Learned estimates of DFT results for known or invented materials (not first-principles results):

hexagonal InAgMg (P6̄m2, hexagonal) was studied in ML-r²SCAN, where its crystal binding energy relative to isolated atoms equals 2.43 eV atom⁻¹.
monoclinic In₄La₂Ca₄Ba₈Sb (Cm, monoclinic) was studied in ML-r²SCAN, where its crystal binding energy relative to isolated atoms equals 2.78 eV atom⁻¹.
Within ML-r²SCAN, hexagonal Y₆Sr₂BaO₁₂ (P6̄, hexagonal) is found to have a crystal binding energy relative to isolated atoms of 6.64 eV atom⁻¹.
monoclinic Rb₅Se₆ (C2/m, monoclinic) was studied in ML-r2SCAN+rVV10, where its crystal binding energy relative to isolated atoms equals 2.83 eV atom⁻¹.
Within ML-r²SCAN, tetragonal ZnIr₂Hf₃Sb₄ (I4̄2d, tetragonal) is found to have a crystal binding energy relative to isolated atoms of 5.21 eV atom⁻¹.
Within ML-r²SCAN, monoclinic Sn₆CoFe₅ (P2/m, monoclinic) is found to have a crystal binding energy relative to isolated atoms of 3.86 eV atom⁻¹.
Within ML-r²SCAN, Y2CoNiSn4 (Pm) is found to have a crystal binding energy relative to isolated atoms of 4.31 eV atom⁻¹.
Within ML-r²SCAN, tetragonal SnIn₂Ca₂ (I4₁/a, tetragonal) is found to have a crystal binding energy relative to isolated atoms of 2.98 eV atom⁻¹.
triclinic FeBa₃Sb₃₂O₅₆ (P1, triclinic) was studied in ML-r²SCAN, where its crystal binding energy relative to isolated atoms equals 4.28 eV atom⁻¹.
monoclinic Fe₈GaNdSe₁₃ (P2₁/m, monoclinic) was studied in ML-r2SCAN+rVV10, where its crystal binding energy relative to isolated atoms equals 4.12 eV atom⁻¹.
tetragonal Ga₂ZnAuLa (I4̄m2, tetragonal) was studied in ML-r²SCAN, where its crystal binding energy relative to isolated atoms equals 3.57 eV atom⁻¹.
Within ML-r2SCAN+rVV10, monoclinic CuPSe₂ (P2₁/c, monoclinic) is found to have a crystal binding energy relative to isolated atoms of 3.39 eV atom⁻¹.
orthorhombic AlMn₂Ca₃Ge₁₅ (Pmm2, orthorhombic) was studied in ML-r²SCAN, where its crystal binding energy relative to isolated atoms equals 3.71 eV atom⁻¹.
Within ML-r²SCAN, triclinic La₄As₂O₉ (P1, triclinic) is found to have a crystal binding energy relative to isolated atoms of 6.07 eV atom⁻¹.
Within ML-r²SCAN, orthorhombic Mn₂SiB₂ (Cmmm, orthorhombic) is found to have a crystal binding energy relative to isolated atoms of 5.00 eV atom⁻¹.
cubic PtZnH₆ (F4̄3m, cubic) was studied in ML-r²SCAN, where its crystal binding energy relative to isolated atoms equals 2.68 eV atom⁻¹.